Estimated by a model fitted to DFT

Formula  Theory  Remark  Result
I4/mmm Rb2HgO2(101) covered by I-42d AgGaS2(110)  surrogate r2SCAN+rVV10  -  work of separation per unit area 0.3 J/m2
VB(101)–Li(110) interface  surrogate r2SCAN+rVV10  this method has passed no lab check, and failed one on pairs that react  interface separation energy 2.3 J/m2
P6/mmm La10Si8O3(10-10) covered by Pm-3m NiAl(110)  surrogate r2SCAN+rVV10  -  work of separation per unit area 2.1 J/m2
R-3m B6P(10-11) covered by Fd-3m Fe3O4(110)  surrogate r2SCAN+rVV10  this method failed a lab check: work of separation  work of separation per unit area 2.2 J/m2
Fm-3m K2O(111) covered by Cc Cu2GeS3(010)  surrogate r2SCAN+rVV10  -  work of separation per unit area 0.5 J/m2
C2/c Cu6Sn5(001) covered by Fm-3m Cu(100)  surrogate r2SCAN+rVV10  -  work of separation per unit area 2.6 J/m2
F-43m ScNiSb(100) covered by P4/mmm TiAlN2(001) [rock salt (100)]  surrogate r2SCAN+rVV10  this method failed a lab check: work of separation  work of separation per unit area 2.2 J/m2
baddeleyite-structured ZrO2(001)–Ba(110) interface  surrogate r2SCAN+rVV10  this method failed a lab check: a work of adhesion's change between two substrates  interface separation energy 1.2 J/m2
Fd-3m Si(100) covered by I4/mmm Pa(101)  surrogate r2SCAN+rVV10  this method failed a lab check: work of separation  work of separation per unit area 3.2 J/m2
W2C(101)–Ce(001) interface  surrogate r2SCAN+rVV10  this method has passed no lab check, and failed one on pairs that react  interface separation energy 4.1 J/m2
C2/c CaGa4O7(110) covered by Pm-3m PrB6(111)  surrogate r2SCAN+rVV10  this method failed a lab check: work of separation  work of separation per unit area 1.6 J/m2
LaGaO3(010)–Ca(111) interface  surrogate r2SCAN+rVV10  this method failed a lab check: a work of adhesion's change between two substrates  interface separation energy 3.3 J/m2
Fm-3m HoS(100) covered by P63/mmc WB2(0001)  surrogate r2SCAN+rVV10  -  work of separation per unit area 2.6 J/m2
I4/mmm MoSi2(110) covered by Cmcm ZrSi(010)  surrogate r2SCAN+rVV10  -  work of separation per unit area 3.3 J/m2
I4/mcm Ta2Si(101) on Pnma PbBr2(001)  surrogate r2SCAN+rVV10  this method failed a lab check: work of separation  work of separation per unit area 1.2 J/m2
P42/mnm ZnF2(101) covered by Pm-3m Ni3Si(110)  surrogate r2SCAN+rVV10  this method failed a lab check: work of separation  work of separation per unit area 1.2 J/m2